Output of a DFT surrogate for materials that may not exist:

[ML-r2SCAN with hybrid band edges] amorphous Y0.7Ga0.3O1.5/Si heterojunction (remark: a learned potential made the glass; this method failed a lab check): electron barrier = 1.25 eV
[ML-r2SCAN with hybrid band edges] amorphous Ta0.8Nb0.2O2.5/1L-WSe2 heterojunction (remark: a learned potential made the glass; this method failed a lab check): electron barrier = -0.01 eV